# Predictions of a model fitted to DFT for materials that may not exist

ML-HSE06 run on silicon dioxide (space group P6322), (21-30) surface plane, from the bulk band edges finished: E_vac − E_VBM = 10.1 eV
ML-r2SCAN run on amorphous Zr64Mg19Si17 oxide (remark: a learned potential made the glass) finished: static relative permittivity εr = 18
an ML model of a dielectric-dependent hybrid+SOC run on SrZr0.75Sn0.25O3/YSc0.5Lu0.5O3 on SrTiO3(001) (remark: this method failed a lab check) finished: valence band lineup (SrZr0.75Sn0.25O3 measured from YSc0.5Lu0.5O3) = -0.9 eV
ML-r2SCAN run on Si (111)/YCu2 interface, with In segregation finished: interfacial energy = -0.1 J m⁻²